Estimates for ideal, clean interfaces

Within surrogate r²SCAN+rVV10, Pm-3m ErMg(100) on Cmcm NiB(010) is found to have a work per unit area to separate the interface into two free surfaces of 3.18 J m⁻².

Within surrogate r²SCAN+rVV10, Pm-3m ThRh3(100) on P4/mmm MnGa(001) is found to have a work per unit area to separate the interface into two free surfaces of 4.8 J m⁻².

Within surrogate r²SCAN+rVV10, Zn$_2$SnO$_4$(001) (Imma) [spinel (100)] deposited on TiPtGe(110) (F$\bar{4}$3m) is found to have a work per unit area to separate the interface into two free surfaces of 2.61 J m⁻².

Within surrogate r²SCAN+rVV10, Nb(110)/CdF$_2$(111) (fluorite structure) (remark: this method failed a lab check: a work of adhesion's change between two substrates) is found to have a reversible work per unit area to separate the interface into two free surfaces of 1.98 J m⁻².

P21/m ZrS3(001) on Fm-3m LiCl(100) was studied in surrogate r²SCAN+rVV10, where its work per unit area to separate the interface into two free surfaces equals 0.24 J m⁻².

TaS$_2$(0001) (P6$_3$/mmc) deposited on WS$_2$(0001) (P6$_3$/mmc) was studied in surrogate r²SCAN+rVV10 (remark: this method failed a lab check: work of separation), where its work per unit area to separate the interface into two free surfaces equals 0.39 J m⁻².

Within surrogate r²SCAN+rVV10, Cmcm CaSO4(010) on P-3m1 Ge2As2Te5(0001) is found to have a work per unit area to separate the interface into two free surfaces of 0.22 J m⁻².

Pnma NiGe(101) on P63/mmc Ho(10-10) was studied in surrogate r²SCAN+rVV10, where its work per unit area to separate the interface into two free surfaces equals 3.33 J m⁻².